ML-DFT-r2SCAN gives the neutral Ge vacancy in CsBa2Ge3 (Fmmm) (μ_Ge at the Ge-rich limit) a net moment change of 0.00 μB.

ML-r2SCAN+rVV10 gives a neutral S vacancy in PtS2 (R-3m) (S-rich) a net moment change of 0.01 μB.